# Predictions of a model fitted to DFT for real and hypothetical materials (not first-principles results)

We ran ML-r2SCAN with HSE06 band edges on a nitrogen atom occupying a tellurium lattice site (NTe) in monoclinic CuLaTeS (P21/c, no. 14) (at the allowed chemical potentials that minimize its formation energy) (remark: further charges may be stable) and found that its formation energy for E_F in the middle of the band gap is 3.15 eV. We ran ML-r2SCAN+rVV10 with HSE06 band edges on an iridium atom occupying a boron lattice site (IrB) in monoclinic BaB2Te4 (Cc, no. 9) (at the allowed chemical potentials that minimize its formation energy) (remark: further charges may be stable) and found that its formation energy for E_F in the middle of the band gap is 1.98 eV. We ran ML-r2SCAN with HSE06 band edges on an aluminum atom occupying a silicon lattice site (AlSi) in tetragonal BeSiAs2 (I-42d, no. 122) (at the allowed chemical potentials that minimize its formation energy) (remark: further charges may be stable) and found that its formation energy for E_F in the middle of the band gap is -0.10 eV. We ran ML-r2SCAN with HSE06 band edges on antisite niobium on the cerium sublattice (NbCe) in orthorhombic CeNbO4 (Pna21, no. 33) (at the allowed chemical potentials that minimize its formation energy) (remark: further charges may be stable) and found that its formation energy for E_F in the middle of the band gap is 1.20 eV. When interstitial H in Sr2OTe (I-42d) (in the growth that favours it most) is calculated with ML-r2SCAN with HSE06 band edges (remark: further charges may be stable), the formation energy for E_F in the middle of the band gap is 0.81 eV. We ran ML-r2SCAN with HSE06 band edges on hydrogen at an interstitial site (H(i)) in tetragonal ZnBaAsF (P4/nmm, no. 129) (at the allowed chemical potentials that minimize its formation energy) (remark: further charges may be stable) and found that its formation energy for E_F in the middle of the band gap is 1.46 eV. When O on Hg's site in MgHg3O4 (C2) (in the growth that favours it most) is calculated with ML-r2SCAN with HSE06 band edges (remark: further charges may be stable), the formation energy for E_F in the middle of the band gap is 2.92 eV. When interstitial boron (B(i)) in monoclinic BeMgSiB5 (P21/c, no. 14) (at the allowed chemical potentials that minimize its formation energy) is calculated with ML-r2SCAN with HSE06 band edges (remark: further charges may be stable), the formation energy for E_F in the middle of the band gap is 3.31 eV. We ran ML-r2SCAN+rVV10 with HSE06 band edges on a chlorine atom occupying a sulfur lattice site (ClS) in orthorhombic KRbS (Pnma, no. 62) (at the allowed chemical potentials that minimize its formation energy) (remark: further charges may be stable) and found that its formation energy for E_F in the middle of the band gap is -0.33 eV. When hydrogen at an interstitial site (H(i)) in cubic CdNa6Br8 (Fm-3m, no. 225) (at the allowed chemical potentials that minimize its formation energy) is calculated with ML-r2SCAN with HSE06 band edges (remark: further charges may be stable), the formation energy for E_F in the middle of the band gap is 1.99 eV. We ran ML-r2SCAN with HSE06 band edges on a sulfur atom occupying an oxygen lattice site (SO) in orthorhombic barium dititanate (Pnma, no. 62) (at the allowed chemical potentials that minimize its formation energy) (remark: further charges may be stable) and found that its formation energy for E_F in the middle of the band gap is 1.19 eV. We ran ML-r2SCAN+rVV10 with HSE06 band edges on antisite indium on the antimony sublattice (InSb) in monoclinic InSb2S4Cl (C2/m, no. 12) (at the allowed chemical potentials that minimize its formation energy) (remark: further charges may be stable) and found that its formation energy for E_F in the middle of the band gap is 0.70 eV. When a nitrogen atom occupying an arsenic lattice site (NAs) in hexagonal Ga2SrAs2 (P63/mmc, no. 194) (at the allowed chemical potentials that minimize its formation energy) is calculated with ML-r2SCAN with HSE06 band edges (remark: further charges may be stable), the formation energy for E_F in the middle of the band gap is 1.61 eV. When nickel at an interstitial site (Ni(i)) in monoclinic NbSnO4 (Cm, no. 8) is calculated with an ML model of the study of a defect (r2SCAN, against HSE06's band edges, with one trapped carrier's self-interaction removed) (remark: further charges may be stable), the defect formation enthalpy at mid-gap E_F under the growth conditions most favourable to the defect is 0.92 eV. We ran ML-r2SCAN with HSE06 band edges on Li on Be's site in Be2AlNbN4 (I-42m) (in the growth that favours it most) (remark: further charges may be stable) and found that its formation energy for E_F in the middle of the band gap is 1.16 eV. We ran ML-r2SCAN+rVV10 with HSE06 band edges on an antimony atom occupying a tellurium lattice site (SbTe) in trigonal Ag2TlNaTe2 (P-3m1, no. 164) (at the allowed chemical potentials that minimize its formation energy) (remark: further charges may be stable) and found that its formation energy for E_F in the middle of the band gap is 0.43 eV. We ran ML-r2SCAN with HSE06 band edges on a sulfur atom occupying an oxygen lattice site (SO) in monoclinic ordered Ba0.5Sr0.5O (P2, no. 3) (at the allowed chemical potentials that minimize its formation energy) (remark: further charges may be stable) and found that its formation energy for E_F in the middle of the band gap is 1.71 eV. When a phosphorus atom occupying a selenium lattice site (PSe) in hexagonal tungsten diselenide (P63/mmc, no. 194) is calculated with an ML model of the study of a defect (r2SCAN+rVV10, against HSE06's band edges) (remark: further charges may be stable), the defect formation enthalpy at mid-gap E_F under the growth conditions most favourable to the defect is 0.52 eV. We ran an ML model of the study of a defect (r2SCAN, against HSE06's band edges) on hydrogen at an interstitial site (H(i)) in orthorhombic silver bismuth disulfide (Pna21, no. 33) (remark: further charges may be stable) and found that its defect formation enthalpy at mid-gap E_F under the growth conditions most favourable to the defect is 0.92 eV. When interstitial sulfur (S(i)) in orthorhombic Er2OS2 (Cmcm, no. 63) (at the allowed chemical potentials that minimize its formation energy) is calculated with ML-r2SCAN with HSE06 band edges (remark: further charges may be stable), the formation energy for E_F in the middle of the band gap is 1.89 eV. When cobalt at an interstitial site (Co(i)) in monoclinic SnCa4S5 (C2/m, no. 12) is calculated with an ML model of the study of a defect (r2SCAN, against HSE06's band edges) (remark: further charges may be stable), the defect formation enthalpy at mid-gap E_F under the growth conditions most favourable to the defect is 1.99 eV. We ran ML-r2SCAN with HSE06 band edges on Sr vacancy in Sr2LaNbO6 (Pc) (in the growth that favours it most) (remark: further charges may be stable) and found that its formation energy for E_F in the middle of the band gap is 0.68 eV. When a copper atom occupying a magnesium lattice site (CuMg) in orthorhombic ordered Mg0.25Zn0.75Te (Pmn21, no. 31) is calculated with an ML model of the study of a defect (r2SCAN+rVV10, against HSE06's band edges, with one trapped carrier's self-interaction removed) (remark: further charges may be stable), the defect formation enthalpy at mid-gap E_F under the growth conditions most favourable to the defect is -0.12 eV. When F on O's site in CaSiO3 (P-1) (in the growth that favours it most) is calculated with ML-r2SCAN with HSE06 band edges (remark: further charges may be stable), the formation energy for E_F in the middle of the band gap is 0.48 eV. We ran an ML model of the study of a defect (r2SCAN, against HSE06's band edges) on interstitial H in Lu2Hf2O7 (C2/m) (remark: further charges may be stable) and found that its defect formation enthalpy at mid-gap E_F under the growth conditions most favourable to the defect is 0.73 eV. When a nitrogen atom occupying an oxygen lattice site (NO) in monoclinic arsenic dioxide (C2, no. 5) (at the allowed chemical potentials that minimize its formation energy) is calculated with ML-r2SCAN+rVV10 with HSE06 band edges (remark: further charges may be stable), the formation energy for E_F in the middle of the band gap is 3.62 eV. We ran ML-r2SCAN with HSE06 band edges on interstitial potassium (K(i)) in cubic potassium niobium oxide (Pm-3m, no. 221) (at the allowed chemical potentials that minimize its formation energy) (remark: further charges may be stable) and found that its formation energy for E_F in the middle of the band gap is 3.93 eV. We ran an ML model of the study of a defect (r2SCAN, against HSE06's band edges) on interstitial Co in Sc3CoO6 (R-3) (remark: further charges may be stable) and found that its defect formation enthalpy at mid-gap E_F under the growth conditions most favourable to the defect is 2.89 eV. When interstitial oxygen (O(i)) in rhombohedral CuZnO3 (R3c, no. 161) (at the allowed chemical potentials that minimize its formation energy) is calculated with ML-r2SCAN with HSE06 band edges (remark: further charges may be stable), the formation energy for E_F in the middle of the band gap is 2.51 eV. When an indium vacancy (VIn) in hexagonal ordered In0.5Al0.5Te (P63mc, no. 186) (at the allowed chemical potentials that minimize its formation energy) is calculated with ML-r2SCAN with HSE06 band edges (remark: further charges may be stable), the formation energy for E_F in the middle of the band gap is 0.67 eV. When an oxygen vacancy (VO) in trigonal Mo2O3S (P3m1, no. 156) (at the allowed chemical potentials that minimize its formation energy) is calculated with ML-r2SCAN+rVV10 with HSE06 band edges (remark: further charges may be stable), the formation energy for E_F in the middle of the band gap is 1.49 eV. We ran ML-r2SCAN with HSE06 band edges on an iron atom occupying a lutetium lattice site (FeLu) in monoclinic lutetium niobate (P2/c, no. 13) (at the allowed chemical potentials that minimize its formation energy) (remark: further charges may be stable) and found that its formation energy for E_F in the middle of the band gap is 1.10 eV.